Cd (0001)/AlF3 (10−10) was studied in ML-r²SCAN+rVV10 (remark: this method failed a lab check), where its work of adhesion (at most twice the metal's surface energy) equals 0.214 J/m². Au (001)/HfSi2 (101) was studied in ML-r²SCAN+rVV10 (remark: this method failed a lab check), where its work of adhesion (at most twice the metal's surface energy) equals 2.74 J/m². Within ML-r²SCAN+rVV10, Ru (0001)/MgAl2O4 (001) (remark: this method failed a lab check) is found to have a work of adhesion (at most twice the metal's surface energy) of 0.94 J/m². K (110)/LaScO3 (010) was studied in ML-r²SCAN+rVV10 (remark: this method failed a lab check), where its work of adhesion (at most twice the metal's surface energy) equals 0.269 J/m². Pd (111)/Y-terminated YB2 (0001) was studied in ML-r²SCAN+rVV10 (remark: this method failed a lab check), where its work of adhesion (at most twice the metal's surface energy) equals 3.89 J/m². Within ML-r²SCAN+rVV10, Cu(001) on Ga-ended Ti2GaC(0001) (211 MAX structure) (remark: this method failed a lab check) is found to have a work of adhesion (at most twice the metal's surface energy) of 3.22 J/m². Ag (111)/KBr (110) was studied in ML-r²SCAN+rVV10 (remark: this method failed a lab check), where its work of adhesion (at most twice the metal's surface energy) equals 0.413 J/m². Within ML-r²SCAN+rVV10, W (110)/corundum-structured In2O3 (01−12) (remark: this method failed a lab check) is found to have a work of adhesion (at most twice the metal's surface energy) of 3.07 J/m².